Ca1 P2 Sn1 Sr1 (space group #36)
functional: ML-r2SCAN+rVV10
distance to the next valence band: 0.307 eV

Nb3O7F (space group Cm)
functional: ML-r2SCAN shifted to the HSE06 gap
Abbe number: 21.5